Calculated results with some random noise added

{"compound": "o-HfO2", "space_group": "Pca21", "system": "La at a site normally held by Hf directly beside the Sr-on-Hf substitution", "method": "approximate HSE06", "complex binding energy for total charge -3 [eV]": -0.49}